Surrogate-model predictions

m-HfO2, C on O's site next to Na on Hf's site | surrogate HSE06 | energy lowering upon pairing, C_O(+4) + Na_Hf(-3) → C_O–Na_Hf(+1) 4.01 eV
hexagonal GaN, nearest-neighbor pair of interstitial Fe and a Ba atom occupying a Ga site | surrogate HSE06 | binding energy (positive if they attract) (Ba_Ga(0) + Fe_i(+2) → Ba_Ga–Fe_i(+2)) 1.26 eV